{"formula": "Be2I11LiPbZn2", "sg": "P2_1, no. 4", "xc": "ML-HSE06", "estimated band gap [eV]": 3.88}
{"formula": "PdSr4Ti", "sg": "C2/m, no. 12", "xc": "ML-HSE06", "estimated band gap [eV]": 0.00}
{"formula": "Co(0001) on a β-gallia-type Ga2O3(010) substrate", "xc": "ML-r2SCAN+rVV10 with HSE06 band edges", "electron barrier [eV]": 1.08}
{"formula": "PtSbZr2", "sg": "P4_2/mmc, no. 131", "case": "(111)-oriented surface", "xc": "ML-PBEsol", "work function [eV]": 3.78}
{"formula": "AlO2Rb", "sg": "C2/c, no. 15", "xc": "ML-r2SCAN", "energy of formation [eV per atom]": -2.74}
{"formula": "P-4m2 CdZnTe2(100) [zincblende (110)] on P42/mnm TiO2(100)", "xc": "ML-r2SCAN+rVV10 with HSE06 band edges", "valence offset (film less substrate) [eV]": 2.69}
{"formula": "P2Zn", "sg": "P4_32_12, no. 96", "case": "(110)-oriented surface", "xc": "ML-RPBE", "adsorption energy of C by RPBE [eV]": 3.79}
{"formula": "a-SiC:H (20 at.% Si, 55 at.% C and 25 at.% H, ρ = 2.037 g/cm³)", "xc": "ML-r2SCAN", "remark": "a learned potential made the glass", "static dielectric constant": 9.1}
{"formula": "CsRbGeOS2", "sg": "C2/m", "xc": "ML-r2SCAN", "electronic permittivity": 3.11}
{"formula": "Bi2Cd", "sg": "P2_1/c, no. 14", "xc": "ML-r2SCAN", "estimated band gap [eV]": 0.00}
{"formula": "amorphous Si57Sr34Mg9 oxynitride with 18% N", "xc": "an ML model of a learned potential", "density [g/cm³]": 3.35}
{"formula": "AgAs2O8Rh", "sg": "P-1, no. 2", "xc": "ML-HSE06", "electronic permittivity": 5.88}
{"formula": "ZrPt3 on a GaSb(110) substrate", "xc": "ML-r2SCAN with HSE06 band edges", "remark": "this method failed a lab check", "electron barrier [eV]": 0.35}
{"formula": "O4Sb2Zn", "sg": "P4_2/mbc, no. 135", "case": "Te at the Sb position", "xc": "ML-r2SCAN with HSE06 band edges", "remark": "further charges may be stable", "transition level above valence band (+1/0) [eV]": 2.77}
{"formula": "AgS2Y", "sg": "P3m1, no. 156", "case": "(0001)-oriented surface", "xc": "ML-r2SCAN", "ionization potential [eV]": 5.39}
{"formula": "MgY on a 4H-SiC(000-1) substrate", "xc": "ML-r2SCAN", "interface energy [J/m²]": 0.94}